| Crystal | Symmetry | Theory | Formation energy [eV per atom] |
|---|---|---|---|
| PbSb₁₂S₂₀ | I23 | ML-r2SCANh | -0.33 |